Neural-network predictions for real and hypothetical materials (not first-principles results):

Crystal	Space group	Method	Estimated VBM–CBM gap [eV]
Mg8GeZr3O16	P-4m2, no. 115	ML-G0W0 with spin-orbit coupling	6.5